According to ML-r2SCAN+rVV10, the (023) surface of Y5ScN4 [C2/m] has an electron work function of 2.74 eV.
At the ML-r2SCAN+rVV10 with HSE06 band edges level, molybdenum(110) on top of rutile-structured tin dioxide (101) shows a φ_Bn of -0.31 eV.
At the ML-r2SCAN meta-GGA level, the (110) surface of YRu2Pt2 [Fddd] shows an electron work function of 4.30 eV.
At the ML-r2SCAN meta-GGA level, Al2La8Mg [C2/m, monoclinic] shows a compression modulus of 32.7 GPa.